Surrogate-model predictions

Fm-3m DyH2(110) on Pnma ThS2(100) was studied in ML-estimated r2SCAN+rVV10 (remark: this method failed a lab check: work of separation), where its separation work equals 1.19 J m-2.

Within ML-estimated r2SCAN+rVV10, PdHg(101) [P4/mmm] on a ZrRu(100) [Pm-3m] substrate is found to have a separation work of 3.25 J m-2.

Al(100) [Fm-3m] on a RbSmSe2(10-14) [R-3m] substrate was studied in ML-estimated r2SCAN+rVV10 (remark: this method failed a lab check: work of separation), where its separation work equals 0.58 J m-2.

Within ML-estimated r2SCAN+rVV10, MoO2(001) [P4_2/mnm] on a TaGe2(10-11) [P6_222] substrate is found to have a separation work of 1.52 J m-2.

CsCuO(110) [Cmcm] on a CuCrO2(1-102) [R-3m] substrate was studied in ML-estimated r2SCAN+rVV10, where its separation work equals 0.53 J m-2.

ZrTe(11-20) [P-6m2] on a Cr3Si(100) [Pm-3n] substrate was studied in ML-estimated r2SCAN+rVV10, where its separation work equals 2.62 J m-2.

Within ML-estimated r2SCAN+rVV10, Mo2C(010) [Pbcn] on a Pb2OClF(001) [Cmme] substrate (remark: this method failed a lab check: work of separation) is found to have a separation work of 1.54 J m-2.

P4/mbm Hf3Si2(110) on Pnma BaBr2(100) was studied in ML-estimated r2SCAN+rVV10 (remark: this method failed a lab check: work of separation), where its separation work equals 1.23 J m-2.

RbH(110) [Fm-3m] on a CaCl2(110) [Pnnm] substrate was studied in ML-estimated r2SCAN+rVV10, where its separation work equals 0.55 J m-2.

BaSnF6(01-12) [R-3] on a Cs2ZrCl6(100) [Fm-3m] substrate was studied in ML-estimated r2SCAN+rVV10, where its separation work equals 0.28 J m-2.

Within ML-estimated r2SCAN+rVV10, R-3 Ba2BiSbO6(11-20) on P42/mnm MnO2(100) is found to have a separation work of 1.46 J m-2.

BaAgSb(10-10) [P6_3/mmc] on a ScNbO4(010) [P2/c] substrate was studied in ML-estimated r2SCAN+rVV10, where its separation work equals 0.62 J m-2.